Values estimated by a neural network for known or invented materials (not simulated directly).

1. SrO(100) deposited on InGaSb$_{2}$(100) [zincblende (110)]: ML-r2SCAN+rVV10 with HSE06 band edges VBM of SrO relative to InGaSb$_{2}$ -2.33 eV